Rough figures, taken from calculations and perturbed at random

zinc-blende ZnSe, vacancy-assisted diffusion of substitutional N on Se sites, charge state +1 by approximate HSE06 → migration barrier (in all three dimensions) 2.54 eV